Properties predicted by machine learning

ML-r2SCAN+rVV10 gives SrPtBr6 (R-3m) a formation energy per atom of -1.07 eV/atom.

ML-r²SCAN gives BaOs2Zr2 (I4/mmm) a formation energy per atom of -0.20 eV/atom.

ML-r2SCAN+D4 gives ZrV$_{2}$N$_{2}$ (R$\bar{3}$m) a formation energy per atom of -1.33 eV/atom.

ML-r²SCAN gives Mn2Fe4AlSi (R-3m) a formation energy per atom of -0.13 eV/atom.